amorphous Te72Co19P9 oxide
functional: ML-r2SCAN
remark: a learned potential made the glass
low-frequency dielectric constant: 19

bilayer of GeNbTe4
functional: ML-r²SCAN+rVV10
remark: this method failed a lab check
separation energy per unit area: 0.35 J m⁻²

ZrHfGe2 (space group Pmn2_1)
functional: ML-r²SCAN+rVV10
ΔHf: -0.8 eV atom⁻¹

ThZr5C4N2 (space group P21/m)
functional: ML-PBEsol
predicted VBM–CBM gap: 0.0 eV